A neutral missing lutetium atom in LuMoSn (P-62m) (Lu-rich limit) was studied in ML-DFT (LDA), where its formation energy equals 3.4 eV.
Within ML-DFT (r2SCAN), c-BN(001) covered by LaNi3 is found to have an interface energy of 3.0 J/m².
Within ML-r²SCAN+rVV10, GeS3 (C2221) (temperature: 300) is found to have a mean lattice thermal conductivity with one isotope of each element at 300 K by the Boltzmann equation in r2SCAN of 3 W/(m K).
Within ML-r²SCAN+rVV10, Cmcm YGe(111) on P-6m2 WC(10-11) (remark: this method failed a lab check) is found to have a work of separation of 3.1 J/m².
Within ML-r²SCAN with HSE06 band edges, InP(001) covered by YGe (remark: this method failed a lab check) is found to have an electron barrier of 0.1 eV.
Within ML-HSE06, on the structure from r²SCAN+U, rubidium gadolinium bis(molybdate) (C2/c) is found to have an electronic permittivity of 3.8.
Within ML-DFT (r2SCAN), Si4Cd3Co (Pm) is found to have a bulk modulus of 86 GPa.
Sc3Pa3ZnS13 (P-1) was studied in ML-hybrid DFT (HSE06), where its estimated band gap equals 2.2 eV.
A neutral Ga vacancy in Au3Ga (Pmmn) (Ga-rich) was studied in ML-DFT (r2SCAN), where its formation energy equals 0.5 eV.
strontium arsenide (P4/ncc) was studied in ML-r²SCAN+rVV10, where its electron effective mass equals 0.27 electron masses.
Within ML-r²SCAN+rVV10, the Rb2MnTiS4(111) surface (Fddd) is found to have an ionization energy of 3.8 eV.
A pair of Si_Mg and Mg_Si antisite defects in magnesium metasilicate (R-3) (charge: 0) was studied in ML-DFT (r2SCAN), where its energy to exchange two nearby atoms equals 4.3 eV.
O and N on each other's sites in Zr3ON2 (Immm) (charge: 0) was studied in ML-DFT (r2SCAN), where its energy to exchange two nearby atoms equals 0.2 eV.
Within ML-DFT (r2SCAN), Ta7CaY2O12 (R32) (remark: without LO-TO splitting) is found to have a highest zone-center phonon of 682 cm⁻¹.
Within ML-r²SCAN+U, NiTi13Ge2O32 (Immm) (at 300 K) is found to have an isotopically pure lattice thermal conductivity of 5 W/(m K).
Within ML-HSE06+SOC, GaN/Mg0.375Zn0.625O on Al0.375Ga0.625N(0001) (remark: this method failed a lab check) is found to have an electron barrier from the first layer into the second of 0.1 eV.
Within ML-r²SCAN with HSE06 band edges, substitutional fluorine on the oxygen site in ordered Mg0.25Zn0.75O (Pmn21) (remark: further charges may be stable) is found to have a transition level above valence band (+1/0) of 3.2 eV.
Within ML-hybrid DFT (HSE06), the Al2Sn3S7(100) surface (P21/m) (from the bulk band edges) is found to have an ionization energy of 5.6 eV.
Within ML-r²SCAN with hybrid band edges, amorphous Ba0.8La0.2O1.1/GaN (remark: a learned potential made the glass; this method failed a lab check) is found to have an electron barrier of 0.9 eV.
the Li5TlO4(121) surface (Pmmn) (from the bulk band edges) was studied in ML-hybrid DFT (HSE06), where its ionization energy equals 6.2 eV.
Within ML-DFT (r2SCAN), a neutral missing phosphorus atom in SbO(PO4) (P212121) (P-rich limit) is found to have a formation energy of 13.0 eV.
Substitutional samarium on the silver site in Ag2GeHfS4 (I-4) (in the growth environment that most promotes this defect) was studied in ML-r²SCAN with HSE06 band edges (remark: further charges may be stable), where its formation energy with Fermi level in mid gap equals 2.5 eV.
A pair of Ni_U and U_Ni antisite defects in UNi3 (P63/mmc) (charge: 0) was studied in ML-DFT (r2SCAN), where its energy to exchange two nearby atoms equals 3.3 eV.
Within ML-DFT (r2SCAN), SmTiGe (P4/nmm) is found to have a bulk modulus of 86 GPa.